Values estimated by a neural network for known or invented materials.

When a strontium stannate/LaLu₀.₇₅Y₀.₂₅O₃ heterostructure grown on Ba₀.₅Pb₀.₅ZrO₃(001) is calculated with an ML model of a dielectric-dependent hybrid with spin–orbit coupling (remark: this method failed a lab check), the valence band offset of SrSnO₃ with respect to LaLu₀.₇₅Y₀.₂₅O₃ is -0.83 eV.

We ran ML-r²SCAN on the (011) surface of NaInO2 [Pbca] and found that its surface formation energy is 0.99 J/m².

When iron(110) deposited on hafnium germanate (112) is calculated with ML-r²SCAN+rVV10 with HSE06 band edges, the Schottky barrier to the conduction band is 2.54 eV.

When Pnma strontium hafnate (010) covered by Pm-3m scandium fluoride (100) is calculated with ML-r²SCAN+rVV10 with HSE06 band edges, the valence band offset of ScF₃ with respect to SrHfO₃ is -2.77 eV.